crystal; symmetry; theory; remark; result
tetragonal GeO₂(110) on hexagonal perovskite Ba₅Ta₄O₁₅(0001); -; ML-r2SCAN+rVV10 with HSE06 band edges; -; valence offset (film less substrate) -3.08 eV
non-crystalline silicon aluminum yttrium oxynitride (Al/(Si+Al+Y) = 0.405, Y/(Si+Al+Y) = 0.05, N/(N+O) = 0.29); -; ML-r2SCAN; a learned potential made the glass; predicted gap with tail states 3.57 eV
Li₅Pt₄; P6₃/mmc; ML-r2SCAN; -; predicted band gap 0.00 eV
Sr5Ga4Mo; P21212; ML-r2SCAN; -; plasma frequency 1.76 eV
Ti₂SrK₆S₂O₁₄ (310) surface; I4̄3m; ML-r2SCAN; -; surface energy 0.53 J/m2
LaAl3Si4; P-4m2; ML-r2SCAN; -; formation energy -0.17 eV/atom
TiIr on InGaAs2(001); -; ML-r2SCAN; -; interface energy 0.73 J/m²
Pt₅Ga₃/ZnS(001) interface; -; ML-r2SCAN; -; interface energy 1.01 J/m²
non-crystalline silicon aluminum yttrium oxynitride (Al/(Si+Al+Y) = 0.26, Y/(Si+Al+Y) = 0.19, N/(N+O) = 0.24); -; ML-r2SCAN; a learned potential made the glass; predicted gap with tail states 3.68 eV
β-Al₀.₅In₀.₅GaO₃/β-Al₁.₅In₀.₂₅Ga₀.₂₅O₃ heterojunction, coherently strained to (010)-oriented β-AlGaO₃; -; an ML model of a dielectric-dependent hybrid + spin-orbit coupling; this method failed a lab check; electron barrier from the first layer into the second 1.19 eV
TiHf₂P (001) surface; Immm; ML-r2SCAN; -; work function 3.56 eV
GaTa₅B₂ (211) surface; I4/mcm; ML-LDA; -; work function 4.52 eV